Estimated by a model fitted to DFT

According to ML-r2SCAN+rVV10, L21 Co2MnAl(111) on top of cubic Mo3Si(100) has a separation work of 4.86 J m-2. According to ML-r2SCAN+rVV10, cubic CsCl(110) on top of cation-ordered rock-salt Li3NbO4(110) has a separation work of 0.55 J m-2. At the ML-r2SCAN+rVV10 level, hexagonal C(0001) on top of cubic BaSnO3(100) (remark: this method failed a lab check: work of separation) shows a separation work of 0.47 J m-2. According to ML-r2SCAN+rVV10, I4/mcm V5Si3(110) on Pm-3m MgAu(110) has a separation work of 2.79 J m-2. At the ML-r2SCAN+rVV10 level, hexagonal Hf5Ge3(10-11) on top of hexagonal Zr5Si3(10-11) shows a separation work of 3.61 J m-2. According to ML-r2SCAN+rVV10, Al(001) bonded to SrHfO3(001) (remark: this method failed a lab check: a work of adhesion's change between two substrates) has an ideal work of separation (W_sep) of 1.35 J m-2. At the ML-r2SCAN+rVV10 level, tetragonal Mo5Si3(101) on top of D03 LaMg3(110) shows a separation work of 2.68 J m-2. According to ML-r2SCAN+rVV10, rhombohedral Bi(01-15) on top of fluorite-type PtIn2(111) has a separation work of 1.02 J m-2. According to ML-r2SCAN+rVV10, cubic Ni3Ge(111) on top of Heusler Co2MnSn(111) has a separation work of 3.93 J m-2. At the ML-r2SCAN+rVV10 level, tetragonal YSi2(103) on top of hcp Os(10-10) shows a separation work of 3.93 J m-2. At the ML-r2SCAN+rVV10 level, R32 Ni3S2(10-11) on R-3m Ba2NF(0001) (remark: this method failed a lab check: work of separation) shows a separation work of 0.76 J m-2. At the ML-r2SCAN+rVV10 level, P63/mmc V2AlC(0001) on P2/c Lu2WO6(100) (remark: this method failed a lab check: work of separation) shows a separation work of 2.06 J m-2.